Surrogate-model predictions

Q: What does estimated HSE06 give for F occupying one C site with substitutional Sn on the Si site as its nearest neighbour in 4H-SiC (remark: shallow levels aren't counted)?
A: The E(+1/0) − E_VBM is 2.7 eV.

Q: What does surrogate HSE06 give for a Co interstitial beside interstitial Co in baddeleyite-type HfO2 (remark: shallow levels aren't counted)?
A: The 0/-1 charge-state transition energy above the VBM is 4.97 eV.

Q: What does ML-predicted HSE06 give for the Zn_Ga-Fe_i complex in hexagonal GaN (remark: shallow levels aren't counted)?
A: The ε(+1/0) above the valence band maximum is 1.54 eV.